Machine-learning estimates, not calculations

ML-HSE06 gives an extra, interstitial K atom beside a W_Al substitution in α-Al2O3 (space group R-3c) a binding energy for E_F pinned at the valence band's top of -1.01 eV.

ML-estimated r2SCAN gives Pd migration by the interstitial mechanism in YOF (space group R-3m) (rhombohedral, charge 0) a migration barrier of 1.32 eV.